Rough figures, taken from calculations and perturbed at random.

The approximate r2SCAN with HSE06 band edges prediction for the p-SBH of crystalline Tc3Al on a HfO2 substrate (remark: a learned potential made the glass; doubtful) is about 4.0 eV.
Approximate r2SCAN+rVV10 with HSE06 band edges p-SBH for P4/mmm FeNi(101) on Cmce KO(110) (remark: this method failed a lab check: a barrier's change between two metals on one substrate): about 2.1 eV.
The approximate r2SCAN with hybrid band edges functional places the hole barrier from 4H-SiC into Ga0.6Si0.4O1.7 for Ga0.6Si0.4O1.7 on top of 4H-SiC (remark: a learned potential made the glass) at 2.75 eV.
Within the approximate r2SCAN+rVV10 with HSE06 band edges approximation, the p-SBH for a Cr(100) contact to ML PtTe2 (remark: the sheet didn't stay whole; this method failed a lab check: a barrier's change between two contacts, against spectra) takes the value -0.76 eV.
According to approximate r2SCAN+rVV10 with HSE06 band edges, the p-SBH for Sm(0001) (P6_3/mmc)/SiO2(100) (I-42d) (remark: this method failed a lab check: a barrier's change between two metals on one substrate; 4f levels left out) equals about 5.22 eV.
With the approximate r2SCAN+rVV10 with HSE06 band edges functional, the p-SBH for Cu(110) (Fm-3m)/Ag2GeS3(100) (Cmc2_1) (remark: this method failed a lab check: a barrier's change between two metals on one substrate) works out to 0.9 eV.
Our approximate r2SCAN with HSE06 band edges estimate of the p-SBH for PtZn on a Ge(110) substrate (remark: this method failed its lab check) is about -0.41 eV.
